Approximate values from a learned model for materials that may not exist:

Q: What does ML-r²SCAN and r²SCAN+rVV10 give for Ba₅CaMgB₂Te₁₀ (#8)?
A: The high-frequency relative permittivity is 6.20.

Q: What does ML-HSE06 give for Bi₂GeO₄ (#166)?
A: The high-frequency relative permittivity is 7.03.

Q: What does ML-HSE06 give for Sn₃TeS₈ (#166)?
A: The high-frequency relative permittivity is 7.80.

Task: estimate the ML-PBEsol+U result for Sr₂CeSnO₆ (#14).
Answer: high-frequency relative permittivity 4.74

Q: What does ML-HSE06 give for GeB₄O₇ (#31)?
A: The high-frequency relative permittivity is 3.40.

Task: estimate the ML-HSE06 result for La₂Li₂O₂SeS (#2).
Answer: high-frequency relative permittivity 4.61

Q: What does ML-r²SCAN give for Ti₂SnS₆ (#162)?
A: The high-frequency relative permittivity is 11.3.

Q: What does ML-HSE06 give for Y₂AlIn₃GaN₇ (#15)?
A: The high-frequency relative permittivity is 6.23.